Surrogate-model predictions (not calculations).

According to ML-r2SCAN meta-GGA, the (111) surface of Be2Ge (Fm-3m) has a vacuum work function of 3.97 eV. According to ML-r2SCAN meta-GGA, orthorhombic SrBiAu$_2$As$_2$ (No. 51) has a shear modulus μ of 20.8 GPa. According to ML-r2SCAN meta-GGA, Mg2CrPd8 (R32) has an E$_f$ of -0.35 eV per atom. According to ML-r2SCAN meta-GGA, tetragonal Cu$_{15}$Al$_4$Sn (No. 123) has an E$_f$ of -0.13 eV per atom. According to ML-HSE06 with spin–orbit coupling, AlAs/AlAs0.3125P0.6875 on AlAs0.875Sb0.125(001) (remark: this method failed a lab check) has a conduction band step from AlAs to AlAs$_{0.3125}$P$_{0.6875}$ of -0.33 eV. At the ML-r2SCAN meta-GGA level, amorphous Si$_{0.85}$B$_{0.15}$O$_{0.174}$N$_{1.167}$ (remark: a learned potential made the glass) shows a static dielectric constant of 7.7. According to ML-DD-RSH-CAM, V$_{\mathrm{N}}$ in monoclinic LiSi$_6$N$_4$ (No. 9) (remark: further charges may be stable) has a (+/0) level relative to the valence band maximum of 1.47 eV. According to ML-r²SCAN+rVV10 and HSE06, tetragonal Cs$_2$Cu$_2$TeO$_3$F$_6$ (No. 119) has a high-frequency dielectric constant of 2.65.